| Crystal | Space group | Theory | Conduction-band effective mass [m₀] |
|---|---|---|---|
| C13H13F3O3S | Cc | ML-r²SCAN+rVV10 | 7.4 |
| NaBiCrMoO8 | I-4 | ML-r2SCAN | 2.05 |
| MoNd2Te3O12 | Pnma | ML-r²SCAN+rVV10 | 3.5 |
| Rb4Ba4TiVS12 | Pna21 | ML-r2SCAN | 9.8 |
| InNaRb2Br6 | Fm-3m | ML-r²SCAN+rVV10 | 0.38 |
| Er2CaSe4 | Pnma | ML-r2SCAN | 0.49 |
| Cu3Cr3TlO5 | R-3m | ML-r2SCAN | 0.97 |
| Tb2OSeF2 | P63/m | ML-r2SCAN | 1.78 |
| LiNaKH3O3 | P-1 | ML-r²SCAN+rVV10 | 0.53 |
| Cr2VMn5TiO14 | P-4 | ML-r²SCAN+U | 4.2 |
| ZnCd3S4 | P-43m | ML-r2SCAN | 0.173 |
| Np2URb2Se6 | C2/m | ML-r²SCAN+rVV10 | 2.61 |
| Ti4Ra2O9F2 | C2/m | ML-r2SCAN | 2.76 |
| Al6La2Cs6As4O21 | P1 | ML-r2SCAN | 1.76 |
| BiAgTeF6 | P2 | ML-r2SCAN | 2.03 |
| ThKS2Br | Cmc21 | ML-r²SCAN+rVV10 | 1.98 |
| SrYAgTe3 | Cmcm | ML-r²SCAN+rVV10 | 0.60 |
| SnSr7P6 | I4 | ML-r²SCAN+rVV10 | 0.55 |
| Fe2TeS | P4mm | ML-r²SCAN+rVV10 | 2.18 |
| Ti2Te4O11I2 | P-1 | ML-r²SCAN+rVV10 | 3.1 |
| Sn2Cd2Te3Se | C2 | ML-r²SCAN+rVV10 | 0.230 |
| AgNaP2O6 | Fdd2 | ML-r2SCAN | 0.54 |
| AlCdAsSe | R3m | ML-HSE06 + SOC | 0.136 |
| RbTl2GaF6 | P21/c | ML-r2SCAN | 0.79 |
| C18H24CdN10O6 | P-1 | ML-r²SCAN+rVV10 | 10.6 |
| IrNpS4 | P2/m | ML-r²SCAN+rVV10 | 5.4 |
| In4SeS3 | P63/mmc | ML-r²SCAN+rVV10 | 0.191 |
| ScNaFr2F6 | Fm-3m | ML-r2SCAN | 12.8 |
| Cd3Zn2TeSe4 | Imm2 | ML-HSE06 with spin-orbit coupling where it matters, over all directions | 0.123 |
| W26S53 | P1 | ML-r2SCAN | 1.99 |
| CH3O3AsPb | R-3 | ML-r²SCAN+rVV10 | 1.21 |
| AlNa3Sb2 | Ibam | ML-r²SCAN+rVV10 | 0.52 |